Predictions of a model fitted to DFT for real and hypothetical materials

Fm-3m BaSe (100) grown on P-1 In4Sn3O12 (01-1) by ML-r2SCAN+rVV10 with HSE06 band edges → hole barrier from BaSe into In4Sn3O12 2.08 eV
Pa-3 MgTe2(110) on Pm-3m CsBr(100) by ML-r2SCAN+rVV10 with HSE06 band edges → hole barrier from MgTe2 into CsBr 2.31 eV
Fm-3m LiCl (100) grown on I4/mmm Ba2ZrO4 (001) by ML-r2SCAN+rVV10 with HSE06 band edges → hole barrier from LiCl into Ba2ZrO4 -1.12 eV
Pmna PdP2O6 (210) grown on P4/mmm K2PdCl4 (201) by ML-r2SCAN+rVV10 with HSE06 band edges → hole barrier from PdP2O6 into K2PdCl4 -0.28 eV
P-1 In4Sn3O12 (001) grown on Immm Li2PdO2 (011) by ML-r2SCAN+rVV10 with HSE06 band edges → hole barrier from In4Sn3O12 into Li2PdO2 -1.60 eV
R-3c Ga2O3 (01-12) grown on P-31m SrSb2O6 (10-11), lattice match 2 by ML-r2SCAN+rVV10 with HSE06 band edges → hole barrier from Ga2O3 into SrSb2O6 0.51 eV
F-43m TbNiSb (100) grown on P-4m2 InGaAs2 (100) [zincblende (110)] by ML-r2SCAN+rVV10 with HSE06 band edges (remark: 4f levels left out) → hole barrier from TbNiSb into InGaAs2 0.40 eV
I-4 Cu2ZnSnSe4 (100) grown on Pnma LaInO3 (110) by ML-r2SCAN+rVV10 with HSE06 band edges → hole barrier from Cu2ZnSnSe4 into LaInO3 2.28 eV
I-42d AgInSe2 (110) grown on Pnma LaGaO3 (001), lattice match 4 by ML-r2SCAN+rVV10 with HSE06 band edges → hole barrier from AgInSe2 into LaGaO3 2.29 eV
R-3m NaLuS2 (10-14) grown on Pmc2_1 AlInN2 (010) [wurtzite (10-10)] by ML-r2SCAN+rVV10 with HSE06 band edges → hole barrier from NaLuS2 into AlInN2 -0.05 eV
F-43m GaAs (110) grown on Pbam Ca2SnO4 (010), lattice match 2 by ML-r2SCAN+rVV10 with HSE06 band edges → hole barrier from GaAs into Ca2SnO4 2.75 eV
P-4m2 InGaAs2 (100) [zincblende (110)] grown on P-42_1m AgYTe2 (100) by ML-r2SCAN+rVV10 with HSE06 band edges → hole barrier from InGaAs2 into AgYTe2 0.13 eV
P4/mbm KAlF4(001) on I-4 Cu2ZnSnS4(100) by ML-r2SCAN+rVV10 with HSE06 band edges → hole barrier from KAlF4 into Cu2ZnSnS4 -1.54 eV
P6_3/mmc Li3P (0001) grown on F-43m ScPdSb (110) by ML-r2SCAN+rVV10 with HSE06 band edges → hole barrier from Li3P into ScPdSb -1.33 eV
P2_1/m HfSe3 (001) grown on Pa-3 MgSe2 (100) by ML-r2SCAN+rVV10 with HSE06 band edges → hole barrier from HfSe3 into MgSe2 0.11 eV
Amm2 KNbO3(010) on I41/a SrAu2O4(110) by ML-r2SCAN+rVV10 with HSE06 band edges → hole barrier from KNbO3 into SrAu2O4 -1.00 eV